Machine-learning estimates, not calculations

| compound | method | remark | result |
|---|---|---|---|
| CoAl(110) in contact with WO3(−101) (monoclinic tungsten trioxide type) | ML-r²SCAN+rVV10 | this method failed a lab check: a work of adhesion's change between two substrates | work of separation (WoS) 1.1 J m-2 |
| tetragonal ZrH2(101)/kagome CoSn(10-10) | ML-r²SCAN+rVV10 | - | work of interfacial separation 2.3 J m-2 |
| hexagonal NbN(10-12)/tetragonal FeF2(001) | ML-r²SCAN+rVV10 | this method failed a lab check: work of separation | work of interfacial separation 2.5 J m-2 |
| tetragonal SrNb4O6(001)/monoclinic Ba2ZnO3(001) | ML-r²SCAN+rVV10 | this method failed a lab check: work of separation | work of interfacial separation 1.3 J m-2 |
| Pm-3m NdZn(100) on P6/mmm LaCu2(0001) | ML-r²SCAN+rVV10 | - | work of interfacial separation 2.7 J m-2 |
| hexagonal FeSn(20-21)/L12 ScRh3(110) | ML-r²SCAN+rVV10 | - | work of interfacial separation 3.2 J m-2 |
| tetragonal Mn2Au(110)/hexagonal WC(10-10) | ML-r²SCAN+rVV10 | - | work of interfacial separation 3.6 J m-2 |
| delafossite PtCoO2(11-20)/hexagonal Hf3Al3C5(0001) | ML-r²SCAN+rVV10 | - | work of interfacial separation 3.5 J m-2 |
| tetragonal TiAl3(112)/half-Heusler LiZnN(110) | ML-r²SCAN+rVV10 | this method failed a lab check: work of separation | work of interfacial separation 2.3 J m-2 |
| hexagonal BaAg5(10-10)/trigonal SrZn2P2(0001) | ML-r²SCAN+rVV10 | this method failed a lab check: work of separation | work of interfacial separation 1.1 J m-2 |
| P63/mmc Ho(0001) on C2/m NbSb2(10-1) | ML-r²SCAN+rVV10 | - | work of interfacial separation 2.5 J m-2 |
| cubic PdCu3(110)/hexagonal Pt2B(10-10) | ML-r²SCAN+rVV10 | - | work of interfacial separation 3.1 J m-2 |